Machine-learning estimates, not calculations

Crystal, Functional, Remark, Work of separation [J/m²]
Im-3m W(100) on I41/a AgTcO4(001), estimated r2SCAN+rVV10, this method failed a lab check: work of separation, 3.45
Ti5Al2C3 (0001) (R-3m)/zirconium monotelluride (10-10) (P-6m2) junction, estimated r2SCAN+rVV10, -, 2.6
Gd2BiO2 (103) (I4/mmm)/MnIr (110) (P4/mmm) junction, estimated r2SCAN+rVV10, -, 2.32
tin monoxide (001) (P4/nmm)/MgO2H2 (0001) (P-3m1) junction, estimated r2SCAN+rVV10, -, 0.21
molybdenum ditelluride (001) (P21/m)/NbAu2 (10-10) (P6/mmm) junction, estimated r2SCAN+rVV10, -, 1.76
I4/mcm Hf2Si(211) on I4/mmm Pt2Si(101), estimated r2SCAN+rVV10, -, 3.53
Ti3AlN (100) (Pm-3m)/BaNb7O9 (001) (P4/mmm) junction, estimated r2SCAN+rVV10, -, 2.99
MgPd (100) (Pm-3m)/iridium (100) (Fm-3m) junction, estimated r2SCAN+rVV10, -, 4.21